Estimated by a model fitted to DFT

MgO (Fm-3m), migration of interstitial Fe, rock-salt, charge +1
functional: ML-estimated r2SCAN
migration barrier: 0.23 eV

LiTaO3 (R3c), interstitially diffusing Ge [+2], rhombohedral
functional: ML-predicted HSE06
migration barrier: 1.51 eV

ZrO2 (P42/nmc), strontium migration by the interstitial mechanism, tetragonal, charge +2
functional: ML-predicted r2SCAN
activation energy for migration: 1.98 eV

La2O3 (P-3m1), C on interstitial sites with charge 0, hexagonal
functional: ML-HSE06
migration energy: 1.78 eV

CdTe, Mo_Cd bound to a nearest-neighbour Cd vacancy [0], zinc-blende
functional: estimated r2SCAN
rate-limiting migration barrier: 1.58 eV

CaF2 (Fm-3m), interstitial Sc atoms in charge state +3, fluorite-type
functional: surrogate r2SCAN
long-range migration barrier: 2.14 eV

bcc Ta, H_Ta-V_Ta pair
functional: ML-r2SCAN
migration barrier: 0.81 eV

Au (Fm-3m), Cu substituting Au and migrating via a Au vacancy, fcc
functional: ML-estimated r2SCAN
energy barrier for diffusion (excluding formation): 0.58 eV